Machine-learned estimates follow: all values approximate what the named method would give, and none is a calculation or measurement. Some random noise has been added.

With the ML-HSE06 functional, the stepwise interstitial binding energy for Nb at an interstitial site bound to the B2V cluster in silicon (remark: all defects neutral) works out to about 3.49 eV.
Result for a substitutional F atom directly beside interstitial Fe in germanium (remark: all defects neutral), ML-HSE06 level, defect-defect binding energy: about 2.54 eV.
Here the pairwise binding energy for Na at a site normally held by Si directly beside F on the Si sublattice in silicon (remark: all defects neutral) is given by ML-HSE06 as about 3.7 eV.
At the ML-HSE06 level, the complex binding energy (sum of the two neutral formation energies minus that of the neutral pair) for the Au_Ge substitutional defect directly beside substitutional Au on the Ge site in SiGe (F-43m) is 0.1 eV.
The neutral binding energy (referenced to the two isolated neutral defects, positive if pairing is favoured) obtained with ML-HSE06 for vanadium on the Ge sublattice next to interstitial Co in Ge (Fd-3m) is 1.2 eV.
For a complex of substitutional As and one Mo atom in an interstitial position at nearest-neighbour separation in germanium (remark: all defects neutral), we find the ML-HSE06 defect-defect binding energy to be about 0.5 eV.
The ML-HSE06 complex binding energy (sum of the two neutral formation energies minus that of the neutral pair) for the 1NN complex of Li on the Si sublattice with substitutional Al on the Si site in Si is 1.35 eV.
Method: ML-HSE06; property: trap binding energy (last interstitial only, all species neutral, positive if trapped); structure: an extra Au atom between lattice sites trapped by the In3V cluster in silicon; value: 2.83 eV.
Entry for the Ru-on-Ge substitution and C on a host lattice site on neighbouring sites in germanium (remark: all defects neutral): ML-HSE06 defect-defect binding energy = 0.9 eV.
ML-HSE06 pairing energy (isolated neutral defects minus neutral pair, positive if bound) for Si (Fd-3m) with substitutional Ca sitting right next to substitutional Pt: 1.3 eV.
The entry for the nearest-neighbour pair of the B interstitial and Mg at a site normally held by Si in SiGe (F-43m) records the ML-HSE06 defect-pair binding energy (all species neutral, positive for attraction) as 1.72 eV.
With exchange and correlation described by ML-HSE06, the pair binding energy (neutral charge states, negative if unbound) for the nearest-neighbour configuration of substitutional Al on the Ge site and a single P atom replacing Si in SiGe, ordered as zinc blende (the real alloy is random) is about 1.68 eV.
For the binding energy (cost of moving the two defects far apart, all species neutral) of substitutional Sc on the Ge site and Mn at a site normally held by Si on neighbouring sites in SiGe, ordered as zinc blende (the real alloy is random), ML-HSE06 yields 1.33 eV.
For a system consisting of a vacancy whose nearest neighbours include one P and three N in Ge (Fd-3m), the ML-HSE06 overall cluster binding energy (all species neutral, positive when more stable than the fully separated parts) is 7.16 eV.
Turning to one Fe atom in place of a host Ge atom and a single Zn interstitial in adjacent positions in the germanium lattice, the ML-HSE06 binding energy (drop in energy from two distant neutral defects to one neutral pair) amounts to about 2.2 eV.
Note that the ML-HSE06 cluster binding energy (isolated neutral vacancy and dopants minus the neutral cluster) for the vacancy-centred Ge3MgV cluster in Si (Fd-3m) is 3.94 eV.
Method: ML-HSE06; property: neutral-pair binding energy; structure: the nearest-neighbour configuration of one Ru atom in place of a host Ge atom and substitutional Sb in Ge (Fd-3m); value: about 1.67 eV.
